Estimates, from a fitted model

# ML-estimated bandgap [eV]; ML-estimated shear modulus [GPa]
PGeS: 2.07, 18.1
TlInTe2O6: 3.55, 21.5
Al₀.₀₂La₀.₉₈N₀.₉₄: 1.38, 62
ZnSrSiS₄: 4.14, 23.9
Ba0.1Sr0.9AgSeF [P4/nmm]: 2.32, 29.0
Li₂GeF₂Se₂O₆: 4.96, 25.3
Rb₀.₀₅K₀.₉₅FeSe₂: 0.95, 10.1
Y₀.₄₂Sm₀.₅₈ScO₃: 5.49, 88
Ce2Br2.7Cl0.3N: 2.98, 20.4
SrCuSe₀.₅S₀.₅F: 2.89, 35.1
CsCe₀.₉₅In₀.₀₅SiS₄: 2.87, 15.1
Cu₃Ta₂PSe₁₁: 1.28, 14.9
K2Pd0.92Pt0.08C2: 2.40, 15.0
In₀.₅₇Ga₀.₄₃As: 0.72, 34.3
ordered Cd₀.₅Hg₁.₅SeCl₂: 2.35, 10.1
ScAgS2: 2.07, 26.6